Learned estimates of DFT results for known or invented materials:

CuCr(AlO3)2 (Imm2)
functional: ML-r2SCAN+U
first-order pressure coefficient of the electronic gap: 2 meV/GPa

CaRuV2O8 (I-4m2)
functional: ML-DFT (r2SCAN)
first-order pressure coefficient of the electronic gap: -9 meV/GPa

Si3GeAs4S14 (P-1)
functional: ML-r2SCAN+rVV10
first-order pressure coefficient of the electronic gap: -79 meV/GPa

SrNi2Ge2O7 (I4/mmm)
functional: ML-r2SCAN+U
first-order pressure coefficient of the electronic gap: 47 meV/GPa

LuCrO4 (I4122)
functional: ML-r2SCAN+U
first-order pressure coefficient of the electronic gap: 2 meV/GPa

MgSr2Cl6 (P42/mnm)
functional: ML-DFT (r2SCAN)
first-order pressure coefficient of the electronic gap: 76 meV/GPa

WTa2O8 (P-1)
functional: ML-r2SCAN+U+rVV10
first-order pressure coefficient of the electronic gap: 3 meV/GPa

MgSc2O4 (P4122)
functional: ML-DFT (r2SCAN)
first-order pressure coefficient of the electronic gap: 10 meV/GPa

MgGeN2 (Pna21)
functional: ML-DFT (r2SCAN)
first-order pressure coefficient of the electronic gap: 46 meV/GPa

Li5Tb4Ti4O16F (I-4)
functional: ML-DFT (r2SCAN)
remark: 4f levels left out
first-order pressure coefficient of the electronic gap: 10 meV/GPa

Ba4ZrSb4 (P-1)
functional: ML-DFT (r2SCAN)
first-order pressure coefficient of the electronic gap: -47 meV/GPa

Sr3SnNb8O24 (P1)
functional: ML-DFT (r2SCAN)
first-order pressure coefficient of the electronic gap: -41 meV/GPa

B8H18ClLiN2O4 (Fdd2)
functional: ML-r2SCAN+rVV10
first-order pressure coefficient of the electronic gap: 94 meV/GPa

BaSn(PO4)2 (C2/m)
functional: ML-DFT (r2SCAN)
first-order pressure coefficient of the electronic gap: 67 meV/GPa

NdInO3 (Pnma)
functional: ML-DFT (r2SCAN)
remark: 4f levels left out
first-order pressure coefficient of the electronic gap: 47 meV/GPa

K8La2Si3O13 (P21/c)
functional: ML-DFT (r2SCAN)
first-order pressure coefficient of the electronic gap: 96 meV/GPa

CaTiO(PO4) (C2/c)
functional: ML-r2SCAN+U
first-order pressure coefficient of the electronic gap: -7 meV/GPa

C12H10Cl2N2S2 (P21/c)
functional: ML-r2SCAN+rVV10
first-order pressure coefficient of the electronic gap: -102 meV/GPa

SrGe2SbP2Se9 (P212121)
functional: ML-r2SCAN+rVV10
first-order pressure coefficient of the electronic gap: -72 meV/GPa

CdCuScS3 (Cmcm)
functional: ML-DFT (r2SCAN)
first-order pressure coefficient of the electronic gap: 1 meV/GPa

Sr2Mg3Br10 (P63/mmc)
functional: ML-DFT (r2SCAN)
first-order pressure coefficient of the electronic gap: 65 meV/GPa

BiSiO4 (Pnc2)
functional: ML-r2SCAN+U
first-order pressure coefficient of the electronic gap: 11 meV/GPa

SO3 (P21/c)
functional: ML-r2SCAN+rVV10
first-order pressure coefficient of the electronic gap: 6 meV/GPa

BaZn2V2O8 (R-3)
functional: ML-DFT (r2SCAN)
first-order pressure coefficient of the electronic gap: -1 meV/GPa